Note: every value here is a machine-learned estimate of the named method's result; none was calculated or measured. Some random noise has been added.

Based on ML-estimated HSE06, the pairwise binding energy for Ge with interstitial W sitting right next to the B_i defect (remark: all defects neutral) is estimated at 1.72 eV.
Going by ML-estimated HSE06, the binding energy (cost of moving the two defects far apart, all species neutral) for one Au atom in place of a host Si atom and one Cl atom in place of a host Si atom side by side in silicon should be 2.0 eV.
In this work, the binding energy (drop in energy from two distant neutral defects to one neutral pair) for germanium containing one Mg atom in place of a host Ge atom and a single Ru interstitial as nearest neighbours at the ML-estimated HSE06 level is about 2.05 eV.
Result for interstitial Fe with interstitial Ni as its nearest neighbour in SiGe, ML-estimated HSE06 level, binding energy (drop in energy from two distant neutral defects to one neutral pair): about 1.0 eV.
Within ML-estimated HSE06, the overall binding energy for a dopant-vacancy complex of composition SeC2V in Ge (Fd-3m) (remark: all defects neutral) comes to about 2.5 eV.
System: a defect pair in SiGe, ordered as zinc blende (the real alloy is random) with Pt at an interstitial site next to Hf on the Ge sublattice; functional: ML-estimated HSE06; neutral binding energy (referenced to the two isolated neutral defects, positive if pairing is favoured): about 2.82 eV.
Our ML-estimated HSE06 estimate of the binding energy (energy released when two neutral defects form a neutral pair) for the Be_Si substitutional defect and Hf on a host lattice site in adjacent positions in the silicon lattice is about 1.4 eV.
When a single ZnTe3V defect in silicon is treated with ML-estimated HSE06, the overall cluster binding energy (all species neutral, positive when more stable than the fully separated parts) is 10.5 eV.
Entry for the nearest-neighbour configuration of a single H interstitial and the vanadium-on-Si substitution in silicon: ML-estimated HSE06 pairing energy (isolated neutral defects minus neutral pair, positive if bound) = 1.81 eV.
Question: For a pair of adjacent defects in SiGe (F-43m) comprising the B_Si substitutional defect and P at a site normally held by Ge, what is the complex binding energy (sum of the two neutral formation energies minus that of the neutral pair) in ML-estimated HSE06? Answer: 1.2 eV.
For La occupying one Si site as a nearest neighbour of substitutional Re in silicon, the ML-estimated HSE06 neutral binding energy (referenced to the two isolated neutral defects, positive if pairing is favoured) is about 2.42 eV.
Note on Br occupying one Ge site paired with a single Y atom replacing Ge at nearest-neighbour distance in germanium: defect binding energy (pair and separate parts all uncharged, positive means bound) with ML-estimated HSE06 is 3.0 eV.
With ML-estimated HSE06, the incremental binding energy (separate cluster and interstitial minus the combined complex, all neutral) for one Zr atom in an interstitial position attached to the vacancy-dopant cluster N3V in germanium is 4.29 eV.
The ML-estimated HSE06 data give the total binding energy (fully separated minus clustered, neutral charge states throughout) for a vacancy whose nearest neighbours include three Se in germanium as 6.5 eV.
For a system consisting of a pair of adjacent defects in Si (Fd-3m) comprising the Sr-on-Si substitution and a single F interstitial, the ML-estimated HSE06 association energy (energy released on pairing, with all species neutral) is about 2.25 eV.
ML-estimated HSE06 | a single Cr interstitial bound to a vacancy whose nearest neighbours include two Mg in Si (Fd-3m) | incremental binding energy (separate cluster and interstitial minus the combined complex, all neutral) | 2.3 eV
The binding energy (energy released when two neutral defects form a neutral pair) that ML-estimated HSE06 assigns to the first-neighbour pair formed by one W atom in an interstitial position and a single B atom replacing Ge in SiGe is 1.2 eV.
